Estimates, from a fitted model

For each compound: ML-estimated modulus of rigidity [GPa]; ML-estimated Young modulus [GPa]; ML-estimated formation enthalpy [eV atom⁻¹]; ML-estimated highest phonon frequency [cm⁻¹]
Mg4AlC3, 69 164 -0.09 670
Si2Sb2O, 17.2 41.9 -0.59 770
Ba0.92Ni4Sb2.72Sn9.28, 39.9 105 -0.32 210
SnCd2, 16.3 43.3 -0.01 110
CdIBr, 9.0 23.3 -0.88 170
Mn2Ho4SiS10, 34.9 88 -1.78 490
Zr3Mn2, 43.8 114 -0.16 270
Nd2Mn3Te6Pt2S7, 24.9 61 -0.90 300
Al1.92Ca3Mn0.08O12Si3, 111 268 -3.43 990
WVNb, 67 182 -0.04 320
Cd0.98In0.02GeAs2, 29.0 74 -0.12 270
Os6Al2Dy3, 70 188 -0.38 370
HfNi2S4, 41.7 105 -1.02 390
KZn2Cl5, 7.8 20.3 -1.66 350
Ga2Ti, 70 177 -0.44 280
Sm1.9Bi0.1Ir2O7 (Fd-3m), 74 194 -2.23 670
Cs4Cu3Cl10, 6.8 18.4 -1.53 310
Hf4AlN3, 121 296 -1.54 550
Tb6.32Mo0.88Pd0.24Pt0.56, 24.0 64 -0.29 180
TiSiO4, 89 241 -3.20 1000
SrMg3Si4O12, 67 164 -3.27 1100
Mg4Cd3Si3TeSe12, 17.6 46.0 -0.91 440
Ti2Ge17, 49.5 123 -0.11 300
SiC1.017P0.0008B0.0142, 184 425 -0.34 890
Co0.53V0.47, 74 195 -0.17 260
Pt3Mg2Br6Cl4, 10.0 25.7 -0.99 380
CeCu2.2Si0.34Ge1.66, 54 141 -0.54 320
Sn0.64Pb2.36O4, 28.2 71 -1.34 620
La0.55Ca0.45B6, 148 339 -0.46 1100
ReC2, 316 704 -0.02 870
Co3Ni8Y2, 68 185 -0.29 310
BNbSi, 160 388 -0.70 670